# Output of a DFT surrogate for possibly hypothetical materials

| compound | symmetry | theory | shear modulus [GPa] |
|---|---|---|---|
| Sr7Si30 | P4/mmm | ML-r2SCAN+rVV10 | 47.1 |